Estimated by a model fitted to DFT

Compound	Theory	Remark	Work of separation [J/m²]
monoclinic MoO2 (100) deposited on fcc Au (111)	estimated r2SCAN+rVV10	-	1.1
WC-type MoP (10-10) deposited on orthorhombic TaNi3 (010)	estimated r2SCAN+rVV10	-	4.3
orthorhombic FeB (210) deposited on tetragonal SrNb4O6 (001)	estimated r2SCAN+rVV10	-	1.5
P63/mmc AuSn(0001) on P63/mmc SrAgP(10-12)	estimated r2SCAN+rVV10	this method failed a lab check: work of separation	1.8
Fm-3m ScSb(100) on R32 Ni3Se2(01-12)	estimated r2SCAN+rVV10	-	0.7
hexagonal Ru (10-10) deposited on CrB-type TaB (001)	estimated r2SCAN+rVV10	-	6.4
cubic Laves phase ZrW2 (110) deposited on cubic RuSi (110)	estimated r2SCAN+rVV10	this method failed a lab check: work of separation	4.9
Fm-3m InTe(100) on I4/mmm Ca4As2O(001)	estimated r2SCAN+rVV10	this method failed a lab check: work of separation	0.9